{"formula": "A15 Cr₃Si(110) contact to tetragonal CdAs₂(100)", "xc": "ML-r2SCAN+rVV10 with HSE06 band edges", "remark": "this method failed a lab check", "ΦBn [eV]": 0.13}